Pna21 BeSiN2(010) on I-42d CuInSe2(101) by ML-r2SCAN+rVV10 with HSE06 band edges -> valence offset (film less substrate) -2.0 eV
InSe(0001) (P6̄m2)/Si₂N₂O(010) (Cmc2₁) heterojunction by ML-r2SCAN+rVV10 with HSE06 band edges -> valence offset (film less substrate) 1.2 eV
Ba₃P₄(110) (Fdd2)/LaSeF(101̄0) (P6₃/mmc) heterojunction by ML-r2SCAN+rVV10 with HSE06 band edges -> valence offset (film less substrate) 1.5 eV
CaSnF₆(011̄2) (R3̄)/SrZrO₃(001) (Pnma) heterojunction by ML-r2SCAN+rVV10 with HSE06 band edges -> valence offset (film less substrate) -3.6 eV
Fm-3m NaI(100) on Cmcm Ta3N5(001) by ML-r2SCAN+rVV10 with HSE06 band edges -> valence offset (film less substrate) -0.6 eV
Lu₂O₃(110) (Ia3̄)/RbDyS₂(101̄4) (R3̄m) heterojunction by ML-r2SCAN+rVV10 with HSE06 band edges (remark: 4f levels left out) -> valence offset (film less substrate) -1.5 eV
Fm-3m K2Pt(110) on F-43m AlAs(110) by ML-r2SCAN+rVV10 with HSE06 band edges -> valence offset (film less substrate) -0.4 eV
Cs₂PtC₂(101̄0) (P3̄m1)/CaO₂(001) (I4/mmm) heterojunction by ML-r2SCAN+rVV10 with HSE06 band edges -> valence offset (film less substrate) 4.1 eV